At the ML-r²SCAN level, NdZnGe2Au (P4/nmm) shows an elastic constant (C44) of 36.4 GPa.
At the ML-r²SCAN level, IrRuP (Pmn2_1) shows a longitudinal sound speed of 5.58 km/s.
At the ML-r²SCAN level, Li2Ca2Ni2O5 (Cc) (at 300 K) shows a median lifetime (heat carriers) of 5.5 ps.
At the ML-r²SCAN level, ordered Sc0.5Al0.5N (Pmc2_1) shows a highest polar longitudinal frequency of 856 cm-1.
According to ML-r²SCAN, Zn4InPt3Sr2 (P-4m2) has a rms Fermi velocity of 6.64 ×10⁵ m/s.
According to ML-r²SCAN, Ga4Hf3Sn2O16 (P-1) has an electron polaron mass of 0.50 m_e.
At the ML-r²SCAN level, VScZn2O6 (C2/c) shows a predicted least direct gap slope with log volume of 0.11 eV.
At the ML-r2SCAN + spin-orbit coupling level, Li2Mg3Ti3Ga6O20 (P-1) shows a conduction spin splitting coefficient α of 0.0000 eV Å.
According to ML-r2SCAN+U, AlCoF5 (Immm) has an elastic constant (C33) of 206 GPa.
At the ML-r2SCAN+rVV10 level, Cmcm TiSi2(010) on I4/mcm Zr2Si(101) shows a shortest distance across of 2.48 Å.
According to ML-r²SCAN, Ba5Rh3Y2 (R-3) has a bulk over shear modulus of 2.51.
According to ML-r²SCAN, Pd4Ir2Sn5Ca (P-3) has an isochoric specific heat at 298 K of 0.199 J/(g K).
At the ML-r2SCAN+U level, MgOF (C2/m) shows a hydrostatic bulk modulus of 110 GPa.
According to ML-r²SCAN, In4ZnV7 (P-1) has a unscreened plasma energy of free electrons of 2.11 eV.
According to ML-r²SCAN, In3Fe4V (P4/nmm) has a density of 8.28 g/cm³.
According to ML-r²SCAN, Ca2Ag3Al (P63/mmc) has a reflectance (450 nm) of 67.6 %.
At the ML-r2SCAN+U level, Sc3Sr3SbSi2O14 (P321) shows a volume of 13.3 Å³ per atom.
At the ML-r2SCAN shifted to the HSE06 gap level, ordered Ba0.5Sr0.5AgClF (P4mm) shows a birefringence at 589 nm of 0.34.
At the ML-r²SCAN level, Sc3SbSe2 (R-3m) shows a unscreened plasma energy of free electrons of 3.46 eV.
At the ML-r²SCAN level, Au2Pd5 (C2/c) shows an interband ε2 (0.75 eV) of 59.
At the ML-r²SCAN level, Fe3Sr2N3 (Cmcm) shows a magnetisation of 0.000 T.
According to ML-r²SCAN, AuAgNi2Be2C18 (R3m) has an elastic constant (C33) of 313 GPa.
According to ML-r²SCAN, AlPd6Au12 (Im-3) has a resistivity times mean free path of 14.3 ×10⁻¹⁶ Ω m².
At the ML-r²SCAN level, AuPd7Ge2 (I4/mmm) shows a longitudinal sound speed of 4.44 km/s.